{"compound": "rhombohedral Al2GaBN4(0001) surface", "space_group": "No. 148", "method": "ML-r2SCAN+rVV10", "ionization energy [eV]": 5.3}
{"compound": "LiAl2Ga3GeAs4Se3", "space_group": "I-4m2", "system": "(001) surface", "method": "ML-r2SCAN+rVV10", "ionization energy [eV]": 3.7}
{"compound": "NiSb2O4", "space_group": "P42/mbc", "system": "(110) surface", "method": "ML-r2SCAN+U", "ionization energy [eV]": 6.2}
{"compound": "Sc4Ga2O9", "space_group": "Cmcm", "system": "(010) surface", "method": "ML-r²SCAN", "ionization energy [eV]": 6.9}
{"compound": "rhombohedral Ca2Cs2Te3(0001) surface", "space_group": "No. 166", "method": "ML-r2SCAN+rVV10", "ionization energy [eV]": 2.4}
{"compound": "tetragonal Nb2HgO6(100) surface", "space_group": "No. 136", "method": "ML-r2SCAN+U", "ionization energy [eV]": 7.7}
{"compound": "tetragonal Te2WO6(110) surface", "space_group": "No. 136", "method": "ML-r2SCAN+U", "ionization energy [eV]": 5.5}
{"compound": "hexagonal Be2SrP2(0001) surface", "space_group": "No. 194", "method": "ML-r²SCAN", "ionization energy [eV]": 4.5}
{"compound": "triclinic Zn6Be2As3PSe2(1-11) surface", "space_group": "No. 1", "method": "ML-r2SCAN+rVV10", "ionization energy [eV]": 5.3}
{"compound": "monoclinic In2Cd3Te6(20-1) surface", "space_group": "No. 5", "method": "ML-r2SCAN+rVV10", "ionization energy [eV]": 5.4}
{"compound": "Ba2SrB6O12", "space_group": "R-3", "system": "(01-15) surface", "method": "ML-r2SCAN+rVV10", "ionization energy [eV]": 5.9}
{"compound": "cubic Cs2O (dicesium oxide)", "space_group": "No. 225", "system": "(210)-oriented surface", "method": "ML-r2SCAN+rVV10", "ionization energy [eV]": 1.7}
{"compound": "orthorhombic CdKPO4(041) surface", "space_group": "No. 63", "method": "ML-r²SCAN", "ionization energy [eV]": 5.6}
{"compound": "tetragonal ErSnO4(213) surface", "space_group": "No. 109", "method": "ML-r²SCAN", "remark": "4f levels left out", "ionization energy [eV]": 6.5}
{"compound": "orthorhombic LuLaS3(011) surface", "space_group": "No. 62", "method": "ML-r²SCAN", "ionization energy [eV]": 5.7}
{"compound": "monoclinic TiCaSO6(010) surface", "space_group": "No. 14", "method": "ML-r²SCAN", "ionization energy [eV]": 7.4}
{"compound": "orthorhombic AlBCl4(100) surface", "space_group": "No. 62", "method": "ML-r²SCAN", "ionization energy [eV]": 7.4}
{"compound": "monoclinic NbO5V(001) surface", "space_group": "No. 14", "method": "ML-r²SCAN", "ionization energy [eV]": 8.7}
{"compound": "monoclinic Mo2CrKO8(010) surface", "space_group": "No. 15", "method": "ML-r²SCAN", "ionization energy [eV]": 6.0}
{"compound": "orthorhombic PtRb2S2(110) surface", "space_group": "No. 71", "method": "ML-r2SCAN+rVV10", "ionization energy [eV]": 3.1}
{"compound": "tetragonal CrPdSbO6(110) surface", "space_group": "No. 102", "method": "ML-r2SCAN+U", "ionization energy [eV]": 6.9}
{"compound": "InSb(As2O7)2", "space_group": "Pna21", "system": "(010) surface", "method": "ML-r²SCAN", "ionization energy [eV]": 8.7}
{"compound": "rhombohedral ScCu3Te3(3-2-12) surface", "space_group": "No. 148", "method": "ML-r²SCAN", "ionization energy [eV]": 4.7}
{"compound": "Pb6LaO7Br", "space_group": "Cmcm", "system": "(010) surface", "method": "ML-r2SCAN+rVV10", "ionization energy [eV]": 5.5}
{"compound": "SrPtHf4O10", "space_group": "P4/ncc", "system": "(001) surface", "method": "ML-r²SCAN", "ionization energy [eV]": 5.0}
{"compound": "monoclinic ZrCa2S4O15(010) surface", "space_group": "No. 14", "method": "ML-r²SCAN", "ionization energy [eV]": 7.1}
{"compound": "Sc16I7BrCl40", "space_group": "P2/m", "system": "(001) surface", "method": "ML-r²SCAN", "ionization energy [eV]": 7.1}
{"compound": "tetragonal Hf2KN3(110) surface", "space_group": "No. 139", "method": "ML-r²SCAN", "ionization energy [eV]": 3.5}
{"compound": "SnSiTe3", "space_group": "C2/c", "system": "(001) surface", "method": "ML-r2SCAN+rVV10", "ionization energy [eV]": 5.1}
{"compound": "orthorhombic InK3P2(301) surface", "space_group": "No. 72", "method": "ML-r²SCAN", "ionization energy [eV]": 2.4}
{"compound": "HfOI2Br", "space_group": "P42/mnm", "system": "(100) surface", "method": "ML-r²SCAN", "ionization energy [eV]": 6.2}
{"compound": "triclinic MgCa3Na4Sb4(1-13) surface", "space_group": "No. 1", "method": "ML-r²SCAN", "ionization energy [eV]": 3.4}